These calculated values have been blurred a little, so none is exact

approximate HSE06 predicts that the Mg_Ga-Mn_Ga complex in hexagonal GaN has a ε(-1/-2) − E_V of 2.48 eV.

approximate HSE06 predicts that the N_O-F_i complex in bixbyite In2O3 in Ia-3 (remark: N_O–F_i can rearrange into a lower defect) has a -1/-2 level relative to the VBM of 2.26 eV.